Pm-3m TlBr(100) on Fm-3m Li2O(111) / ML-r²SCAN+rVV10 (remark: this method failed a lab check) / work of separation: 0.27 J m⁻²